Learned estimates of DFT results.

[ML-DFT (r2SCAN)] orthorhombic GaHo2Se (space group Cmcm): shear modulus = 51 GPa
[ML-r²SCAN with HSE06 band edges] Mo2N on AlGaAs2(001) (remark: this method failed a lab check): electron barrier = 0.95 eV
[ML-DFT (r2SCAN)] Sn0.58Zr0.22In0.2O1.9 glass (remark: a learned potential made the glass): static dielectric constant = 16.3
[ML-DFT (r2SCAN)] monoclinic lithium trivanadate (LiV3O8) (space group P21/c), (101)-oriented surface, from the bulk band edges: ionization energy = 8.67 eV
[ML-r²SCAN+rVV10 with HSE06 band edges] cubic CdTe (110)/cubic Si (111), fit 2: valence offset (film less substrate) = -0.67 eV
[ML-r²SCAN+U] tetragonal beryllium chromate (BeCrO4) (space group I-4): static permittivity = 5.21
[ML-r²SCAN with HSE06 band edges] monoclinic CdMg2S3 (space group Pc), F-for-S substitution (F_S), optimal growth conditions for forming the defect (remark: further charges may be stable): formation energy with Fermi level in mid gap = 0.98 eV
[ML-DFT (r2SCAN)] (01-12)-oriented rhombohedral BaPt3Si surface (space group R-3m): surface energy = 1.00 J/m2